ML-r2SCAN predicts that CaMnBeP2 (P21/c) (at 300 K) has a lattice thermal conductivity of 8 W/(m K).
ML-r2SCAN gives monoclinic AlCaMgGeN (P21/m) (300 K) a lattice thermal conductivity of 5 W/(m K).